Surrogate-model predictions

At the ML-estimated HSE06 level, substitutional Sc on the Zr sublattice paired with Te at an O site in monoclinic ZrO2 (space group P21/c) shows a binding energy with pair and constituents neutral of 1.93 eV. According to ML-HSE06, the P_Ga-Cl_i pair in wurtzite GaN has a binding energy for E_F pinned at the conduction band's bottom of 1.33 eV.